Task: estimate the ML-r²SCAN+rVV10 result for Ti6Nb4Al6C13 (P4mm).
Answer: G-modulus 170 GPa

Task: estimate the ML-r²SCAN+rVV10 result for Mn3Bi4Pd3 (P4).
Answer: G-modulus 21.3 GPa

Task: estimate the ML-r²SCAN+D3 result for Mo4Se3I4 (P2/m).
Answer: G-modulus 10.3 GPa

Task: estimate the ML-r²SCAN+rVV10 result for CaMgHg10Se4S8 (P1).
Answer: G-modulus 11.3 GPa

Q: What does ML-DFT (r2SCAN) give for La7IrPd40Sn8 (I4/mmm)?
A: The G-modulus is 42.6 GPa.

Q: What does ML-DFT (r2SCAN) give for Zr2MnAl2Ir2Ru2 (Fm-3m)?
A: The G-modulus is 103 GPa.

Task: estimate the ML-DFT (r2SCAN) result for Eu2Sn (Pnma).
Answer: G-modulus 18.1 GPa

Task: estimate the ML-DFT (r2SCAN) result for Na2BiNbO6 (R3).
Answer: G-modulus 42.4 GPa

Task: estimate the ML-DFT (r2SCAN) result for LaMgRhZn2 (I-4m2).
Answer: G-modulus 19.2 GPa

Q: What does ML-r²SCAN+U give for RaTi11O20 (P-1)?
A: The G-modulus is 67 GPa.

Q: What does ML-r²SCAN+U give for GdTiGeO5 (P-1)?
A: The G-modulus is 60 GPa.

Q: What does ML-r²SCAN+D4 give for La3ZnC3 (Pmma)?
A: The G-modulus is 29.8 GPa.